Estimated by a model fitted to DFT

Within ML-r2SCAN, Y atom at an interstitial site, q = +1 in GaN (P63mc) (wurtzite) is found to have a migration barrier of 1.64 eV.